Estimates, from a fitted model

# ML-estimated highest optical phonon frequency [cm⁻¹]; ML-estimated modulus of rigidity [GPa]; ML-estimated enthalpy of formation [eV/atom]; ML-estimated Debye temperature [K]
RbNaPdC2 = 1857, 16.2, -0.04, 226
KInTe3 = 196, 9.3, -0.60, 136
AlFe2AgSe4 = 343, 16.8, -0.56, 203
KNb3CoSi3O15 = 1130, 52, -2.81, 493
Li2Mo2PbO8 (C2/m, no. 12) = 917, 22.7, -2.03, 284
KLiO = 500, 19.9, -1.64, 400
MnLi2SO5 = 1278, 30.3, -2.13, 467
ordered Ge0.5Sn0.5F2 (P4/nmm, no. 129) = 528, 10.0, -2.21, 185
HoO3Ti = 642, 74, -3.59, 459
CaMg2Si2 = 344, 41.9, -0.37, 477
Eu0.07Ho0.93H3O3 = 3539, 34.6, -2.11, 406
K6ReRu2Cl18 = 374, 7.1, -1.48, 164
Ba3Si2Te6 = 399, 12.7, -1.21, 151
ZrN2 = 883, 174, -1.27, 712
YbRu2In2 = 249, 41.7, -0.27, 223
KSi8 (Fddd, no. 70) = 501, 52, -0.06, 512